Properties predicted by machine learning for real and hypothetical materials (not simulated directly)

ML-r2SCAN predicts that Y6SiTe5 (space group Pbcn) has a ρλ product along the least favorable axis of 33.3 ×10⁻¹⁶ Ω m². ML-r2SCAN gives Ba2TiRuO6 (space group P4/mmm) a ρλ product along the least favorable axis of 189 ×10⁻¹⁶ Ω m². ML-r2SCAN gives CaO2Zn4 (space group R-3m) a ρλ product along the least favorable axis of 169 ×10⁻¹⁶ Ω m². ML-r2SCAN+rVV10 gives the zirconium tantalum sulfide ZrTaS₄ (space group P2/m, No. 10) a ρλ product along the least favorable axis of 143 ×10⁻¹⁶ Ω m². ML-r2SCAN gives Ti₆CrFe₈Ge₈Pt₄ (space group Cm, No. 8) a ρλ product along the least favorable axis of 96 ×10⁻¹⁶ Ω m². ML-r2SCAN gives the Y-Zr-Mn-Fe compound Y₂Zr₅Mn₁₂Fe₁₃ (space group Immm, No. 71) a ρλ product along the least favorable axis of 42.1 ×10⁻¹⁶ Ω m². ML-r2SCAN predicts that the aluminum molybdenum platinum phosphide AlMo₂PtP₄ (space group P3̄m1, No. 164) has a ρλ product along the least favorable axis of 34.2 ×10⁻¹⁶ Ω m². ML-r2SCAN predicts that Nb3MnSb7 (space group Cmcm) has a ρλ product along the least favorable axis of 73 ×10⁻¹⁶ Ω m². ML-r2SCAN gives La₄Zr₉MnFe₉Co (space group P6̄m2, No. 187) a ρλ product along the least favorable axis of 43.6 ×10⁻¹⁶ Ω m². ML-r2SCAN predicts that the Hf-Ti-Tc compound HfTi₂Tc (space group Immm, No. 71) has a ρλ product along the least favorable axis of 17.2 ×10⁻¹⁶ Ω m². ML-r2SCAN gives the Mg-Co-Pt compound Mg₅Co₄Pt (space group P4/mmm, No. 123) a ρλ product along the least favorable axis of 27.4 ×10⁻¹⁶ Ω m². ML-r2SCAN predicts that Sc4Ti12Cu3RuPt18 (space group P4/mmm) has a ρλ product along the least favorable axis of 44.7 ×10⁻¹⁶ Ω m².